Estimated by a model fitted to DFT

| crystal | method | remark | work of separation [J/m²] |
|---|---|---|---|
| I-4 Zr3Te(110) on Pnma NdGaO3(001) | ML-r2SCAN+rVV10 | this method failed a lab check: work of separation | 3.09 |
| β′-NbRu(101) on a tetragonal LuPO4(100) substrate | ML-r2SCAN+rVV10 | this method failed a lab check: work of separation | 1.16 |
| tetragonal Ni3P(110) on a Mn5Si3-type Y5Si3(10-10) substrate | ML-r2SCAN+rVV10 | - | 2.95 |
| orthorhombic Zr3AlN(001) on a monoclinic BiScO3(010) substrate | ML-r2SCAN+rVV10 | this method failed a lab check: work of separation | 3.45 |
| Pnma CaH2(100) on I-42m Zr3GeO8(001) | ML-r2SCAN+rVV10 | - | 2.03 |
| rhombohedral PdCoO2(0001) on a rhombohedral RbTmO2(10-14) substrate | ML-r2SCAN+rVV10 | this method failed a lab check: work of separation | 1.6 |
| tetragonal BaSrTi2O6(100) [perovskite (110)] on an orthorhombic GeF2(011) substrate | ML-r2SCAN+rVV10 | - | 0.87 |
| orthorhombic Ca2Sn(100) on a cubic Ca3BiN(100) substrate | ML-r2SCAN+rVV10 | - | 1.46 |
| tetragonal TaMoN(001) on an orthorhombic BaPd(010) substrate | ML-r2SCAN+rVV10 | - | 0.92 |
| trigonal BaMg2P2(0001) on a tetragonal BiOCl(001) substrate | ML-r2SCAN+rVV10 | - | 0.47 |
| monoclinic TaSe3(001) on a tetragonal LaOF(100) substrate | ML-r2SCAN+rVV10 | this method failed a lab check: work of separation | 0.52 |
| Cmcm NbB(010) on P6/mmm NbB2(11-20) | ML-r2SCAN+rVV10 | - | 4.81 |
| cubic V3Ge(100) on a cubic BaS(100) substrate | ML-r2SCAN+rVV10 | this method failed a lab check: work of separation | 1.75 |
| L21 Co2FeAl(110) on a hexagonal Nb2AlC(0001) substrate | ML-r2SCAN+rVV10 | - | 5.04 |
| orthorhombic AuSn4(010) on a tetragonal Ba2ZnN2(001) substrate | ML-r2SCAN+rVV10 | this method failed a lab check: work of separation | 0.87 |
| monoclinic As2S3(010) on an orthorhombic InS(010) substrate | ML-r2SCAN+rVV10 | - | 0.23 |
| B2 YAg(111) on an antiperovskite Ti3AlN(111) substrate | ML-r2SCAN+rVV10 | - | 2.65 |
| Im-3m W(110) on Cmcm CrB(010) | ML-r2SCAN+rVV10 | - | 5.67 |
| orthorhombic HfSi(110) on a tetragonal Pd4S(001) substrate | ML-r2SCAN+rVV10 | - | 4.06 |
| A15 Nb3Au(110) on a sillenite Bi12GeO20(110) substrate | ML-r2SCAN+rVV10 | this method failed a lab check: work of separation | 3.41 |
| WC-type ZrTe(10-10) on a cubic InAs(100) substrate | ML-r2SCAN+rVV10 | this method failed a lab check: work of separation | 0.43 |
| Ti(0001) on KTaO3(110) (cubic perovskite structure) | ML-r2SCAN+rVV10 | this method failed a lab check: a work of adhesion's change between two substrates | 2.38 |
| tetragonal TeO2(101) on a tetragonal YPO4(110) substrate | ML-r2SCAN+rVV10 | - | 0.56 |
| CoAl(110) on YTaO4(−111) (M′-fergusonite structure) | ML-r2SCAN+rVV10 | this method failed a lab check: a work of adhesion's change between two substrates | 0.85 |